1. RbCoO₂ [Pna2₁, No. 33]: ML-HSE06 predicted band gap 3.0 eV
2. CaMgZr₂O₆ [Pbcn, No. 60]: ML-SCAN predicted band gap 5.1 eV
3. Li₆Pd₅B [C2/m, No. 12], (20-1)-oriented surface: ML-r²SCAN work function 3.3 eV
4. CsKZnPb [Amm2, No. 38]: ML-r²SCAN formation energy -0.2 eV/atom
5. Ca₂MnGe₂O₇ [P-42₁m, No. 113]: ML-r2SCAN+U bulk modulus 83 GPa
6. amorphous La96Hf4 oxynitride with 46% N: ML-r²SCAN (remark: a learned potential made the glass) static dielectric constant 28
7. Mn₂NbO₃(AsO₄) [Cm, No. 8]: ML-HSE06 predicted band gap 3.6 eV
8. In0.375Ga0.625As/In0.25Al0.3125Ga0.4375As on In0.875Ga0.125P(110): ML-HSE06 + spin-orbit coupling (remark: this method failed a lab check) hole barrier from the first layer into the second 0.1 eV
9. tetragonal Bi₂O₂Te(101) with an orthorhombic CsPbBr₃(010) overlayer: ML-r2SCAN+rVV10 with HSE06 band edges valence offset (film less substrate) -0.5 eV
10. Ge₂₂Sb₆Se₇₂ glass: ML-r2SCAN+D3 (remark: a learned potential made the glass) formation energy -0.1 eV/atom
11. Fm-3m SrS(100) on P63mc GaN(0001)A: ML-r2SCAN+rVV10 (remark: this method failed a lab check) work of separation 1.4 J/m²
12. NaTa₃Bi₈ [I4₁md, No. 109], (102)-oriented surface: ML-r²SCAN work function 4.0 eV